The numbers that follow are not calculations or measurements: all are machine-learned estimates of what the specified method would give. Some random noise has been added.

Within surrogate HSE06, the association energy for neutral defects (positive if bound) for the complex formed by substitutional Zn on the Ga site and a Ga vacancy defect in CuAu-I ordered InGaAs2 (ordered arrangement of the alloy atoms) comes to about 0.40 eV.
System: the complex formed by Y at the Zn position and Au at the Zn position (Y(Zn)–Au(Zn)) in zinc-blende ZnS; functional: surrogate HSE06; complex binding energy (neutral defects, positive = bound): 3.3 eV.
In the case of a chromium–aluminum defect pair (Cr_i–Al_i) in anatase titania (I41/amd), the binding energy of the complex for neutral defects (positive if bound) from surrogate HSE06 is -0.2 eV.
Within surrogate HSE06, the E_bind (energy cost of separating the pair) for neutral pair from neutral constituents for C on O's site next to Hf on Al's site in α-Al2O3 (R-3c) comes to 4.7 eV.
The Eb (> 0 is attractive) for neutral pair from neutral constituents obtained with surrogate HSE06 for Li on In's site next to interstitial Ru in CuAu-I ordered InGaAs2 (P-4m2, an ordered alloy) is 1.64 eV.
